A fitted model's guesses (not calculations).

Q: What does ML-r2SCAN+rVV10 give for the (132) SnIn2Ni2Co4Sc3 surface in Immm?
A: The WF is 4.19 eV.

Task: estimate the ML-r²SCAN result for ZrMn3O8 in P3221.
Answer: incompressibility 117 GPa

Task: estimate the ML-HSE06 on a learned potential's paths result for Y vacancy migration in yttrium(III) telluride in Fddd (ion charge: 3, path: the easiest).
Answer: diffusion energy barrier 1.26 eV

Q: What does ML-r2SCAN+rVV10 give for a neutral Se vacancy in Sr4BaNaGeSe5 in Amm2 (at the Se-rich extreme)?
A: The E_form is 4.82 eV.

Task: estimate the ML-optB86b-vdW result for the (021) NbSe5 surface in Cmcm.
Answer: specific surface energy 0.19 J/m^2

Q: What does ML-r²SCAN give for Y2Co3CuO8 in P-1?
A: The E_f is -2.08 eV per atom.

Q: What does ML-r²SCAN give for the (116) surface of NaBeN in I41/acd?
A: The valence band maximum below the vacuum level is 2.68 eV.

Q: What does ML-r2SCAN+rVV10 give for amorphous Te0.7Ga0.18Se0.07As0.05 (remark: a learned potential made the glass)?
A: The mass per unit volume is 5.44 g/cc.

Q: What does ML-r2SCAN+rVV10 give for amorphous Nb37As20Se43 (remark: a learned potential made the glass)?
A: The modulus of elasticity in tension is 58 GPa.

Q: What does ML-r2SCAN+rVV10 give for amorphous Zn0.34Ga0.28Si0.27Sn0.11Ox (remark: a learned potential made the glass)?
A: The ΔEf is -2.14 eV per atom.

Q: What does ML-HSE give for Zr2CaBaO6 in I4mm (remark: without LO-TO splitting)?
A: The highest-frequency Γ mode without LO–TO splitting is 800 cm-1.

Task: estimate the ML-r²SCAN result for PdH/ZnS(001).
Answer: interfacial energy γ 0.51 J/m^2

Q: What does ML-r2SCAN with HSE06 band edges give for Si incorporated on the Ca sublattice in Bi2CaO4 in C2/m (remark: further charges may be stable)?
A: The ε(0/+1) − Ev is 2.82 eV.

Task: estimate the ML-HSE result for amorphous As48Se9S43 (remark: a learned potential made the glass).
Answer: predicted band gap excluding tail states 2.40 eV

Q: What does ML-r²SCAN give for FeMn6As2 in P-62m?
A: The shear modulus of elasticity is 53 GPa.

Task: estimate the ML-r2SCAN+rVV10 result for amorphous Te0.41Sb0.31As0.17Ca0.11 (remark: a learned potential made the glass).
Answer: modulus of elasticity in tension 24.2 GPa